To the reader: each result here is what a machine-learned model estimates the named functional would give, not a calculation or measurement. Some random noise has been added.

With surrogate HSE06, the binding energy (separated minus paired, all defects neutral) for the nearest-neighbour configuration of the Co interstitial and a single Cu interstitial in silicon is 0.4 eV.
[surrogate HSE06] The defect-pair binding energy for a substitutional Co atom immediately neighbouring substitutional Al on the Si site in silicon (remark: all defects neutral) is about 0.36 eV.
If you need the pair binding energy for the C_i defect next to Be at a site normally held by Ge in SiGe (F-43m) (remark: all defects neutral), surrogate HSE06 gives 2.6 eV.
[surrogate HSE06] The vacancy-dopant cluster binding energy (amount by which the neutral cluster lies below all its isolated neutral parts) for a dopant-vacancy complex of composition BeMgV in germanium is 2.6 eV.
If surrogate HSE06 is used for Si (Fd-3m) with Cd on a host lattice site sitting right next to interstitial F, the resulting pairing energy (isolated neutral defects minus neutral pair, positive if bound) is 1.6 eV.
Question: For substitutional Ti on the Si site in the first coordination shell of Li substituting for Si in Si, what is the pair binding energy (energy of the isolated neutral defects minus that of the neutral pair) in surrogate HSE06? Answer: about 2.58 eV.
The binding energy (energy released when two neutral defects form a neutral pair) that surrogate HSE06 assigns to the nearest-neighbour pair of an extra F atom between lattice sites and an extra Sc atom between lattice sites in SiGe, ordered as zinc blende (the real alloy is random) is 1.6 eV.
Here the binding energy of the added interstitial for the vacancy-centred B2V cluster in silicon with one Co atom in an interstitial position attached (remark: all defects neutral) is given by surrogate HSE06 as 3.3 eV.
At the surrogate HSE06 level, the neutral-state binding energy for the V_Si defect and Ba on the Si sublattice in adjacent positions in the SiGe, ordered as zinc blende (the real alloy is random) lattice is about 2.7 eV.
